Rough figures, taken from calculations and perturbed at random.

The short answer is that the approximate DFT-HSE06 E_bind (neutral pair from neutral constituents, isolated defects minus complex) for a pair made of silicon replacing gallium and zinc replacing gallium in zinc-blende GaP (F-43m, no. 216) is about 2.72 eV.
The approximate DFT-HSE06 number for the E_bind (neutral pair from neutral constituents, isolated defects minus complex) of Sc on Hf's site next to Ta on Hf's site in HfZrO4 (Pc, an ordered alloy) is 3.88 eV.
Property: E_bind (neutral pair from neutral constituents, isolated defects minus complex); system: a pair made of boron replacing silicon and boron replacing silicon in 4H-SiC; approximate DFT-HSE06 value: about 1.11 eV.
Turning to a pair made of substitutional carbon and substitutional tin in diamond-cubic Ge, the approximate DFT-HSE06 E_bind (neutral pair from neutral constituents, isolated defects minus complex) amounts to 0.38 eV.
For reference, the approximate DFT-HSE06 E_bind (neutral pair from neutral constituents, isolated defects minus complex) for a pair made of magnesium replacing zinc and a vacancy on the oxygen sublattice in InGaZnO4 (P2/m, no. 10, ordered alloy phase) is -0.25 eV.
What does approximate DFT-HSE06 give for the E_bind (neutral pair from neutral constituents, isolated defects minus complex) of N on C's site next to O on C's site in C (Fd-3m)? about 4.32 eV.
The E_bind (neutral pair from neutral constituents, isolated defects minus complex) obtained with approximate DFT-HSE06 for a pair made of magnesium replacing silicon and silicon on the carbon site in 4H-SiC is 1.0 eV.
